Estimates for ideal, clean interfaces

* Ru(0001) bonded to Sc-terminated ScB$_2$(11$\bar{2}$1): ML-predicted r2SCAN+rVV10 (remark: this method has passed no lab check, and failed one on pairs that react) work of separation 3.22 J m⁻²
* Li(110) (Im$\bar{3}$m) on top of Ti$_2$C(110) (Fd$\bar{3}$m): ML-predicted r2SCAN+rVV10 work of separation 2.62 J m⁻²
* Fm-3m Li2S(110) on I4mm Pb2ZrTiO6(110) [perovskite (100)]: ML-predicted r2SCAN+rVV10 work of separation 0.9 J m⁻²
* Nb(111) (Im$\bar{3}$m) on top of Hf$_5$Si$_3$(0001) (P6$_3$/mcm): ML-predicted r2SCAN+rVV10 work of separation 4.87 J m⁻²
* Fm-3m Ar(100) on R-3m Cs2O(0001): ML-predicted r2SCAN+rVV10 work of separation 0.12 J m⁻²
* YAg(100) (Pm$\bar{3}$m) on top of LiPd(10$\bar{1}$0) (P$\bar{6}$m2): ML-predicted r2SCAN+rVV10 work of separation 3.32 J m⁻²
* Pm-3m PrB6(111) on Pm-3m ThRh3(110): ML-predicted r2SCAN+rVV10 work of separation 3.5 J m⁻²
* MoP(10$\bar{1}$0) (P$\bar{6}$m2) on top of GaN(10$\bar{1}$0) (P6$_3$mc): ML-predicted r2SCAN+rVV10 (remark: this method failed a lab check: work of separation) work of separation 1.85 J m⁻²
* PtCoO$_2$(11$\bar{2}$0) (R$\bar{3}$m) on top of BaO$_2$(110) (I4/mmm): ML-predicted r2SCAN+rVV10 (remark: this method failed a lab check: work of separation) work of separation 1.45 J m⁻²
* Sn(101) (I4$_1$/amd) on top of Ag$_2$F(10$\bar{1}$0) (P$\bar{3}$m1): ML-predicted r2SCAN+rVV10 work of separation 1.45 J m⁻²
* WS$_2$(0001) (P6$_3$/mmc) on top of NaMgF$_3$(001) (Pnma): ML-predicted r2SCAN+rVV10 work of separation 0.22 J m⁻²
* LaS(100) (Fm$\bar{3}$m) on top of LiTl(110) (Pm$\bar{3}$m): ML-predicted r2SCAN+rVV10 work of separation 0.89 J m⁻²
* R-3m KErTe2(10-14) on R-3m RbDyO2(10-11): ML-predicted r2SCAN+rVV10 work of separation 0.48 J m⁻²
* CoSi(110) (P2$_1$3) on top of Ag(110) (Fm$\bar{3}$m): ML-predicted r2SCAN+rVV10 work of separation 2.1 J m⁻²
* YSi(010) (Cmcm) on top of Bi$_2$O$_2$S(011) (Pnnm): ML-predicted r2SCAN+rVV10 (remark: this method failed a lab check: work of separation) work of separation 2.06 J m⁻²
* AuZn(100) (Pm$\bar{3}$m) on top of Be(10$\bar{1}$0) (P6$_3$/mmc): ML-predicted r2SCAN+rVV10 work of separation 2.6 J m⁻²